Surrogate-model predictions for known or invented materials (not first-principles results):

V2SiF4 (space group C2/c) was studied in ML-r2SCAN+U, where its widest phonon gap equals 27 cm-1.